KCdGeP$_2$(01$\bar{1}$) slab (P$\bar{1}$)
functional: ML-r²SCAN+rVV10
surface energy: 0.5 J/m2

Sr$_2$Pb$_3$O$_8$(001) slab (C2/m)
functional: ML-r²SCAN
surface energy: 0.8 J/m2

K2SeS4 (Pnma), (012) surface
functional: ML-r²SCAN+rVV10
surface energy: 0.3 J/m2

Bi$_2$Fe$_3$InO$_{11}$(111) slab (Pn$\bar{3}$)
functional: ML-r²SCAN
surface energy: 0.9 J/m2

Co$_4$Sn$_5$(0001) slab (P$\bar{3}$m1)
functional: ML-r²SCAN
surface energy: 0.9 J/m2

LaPtTeSe(10$\bar{2}$) slab (P2$_1$/c)
functional: ML-r²SCAN+rVV10
surface energy: 0.8 J/m2

Be$_2$HgSe$_3$(110) slab (Cmc2$_1$)
functional: ML-r²SCAN
surface energy: 0.3 J/m2

TaFe6Al6 (Immm), (011) surface
functional: ML-r²SCAN
surface energy: 2.2 J/m2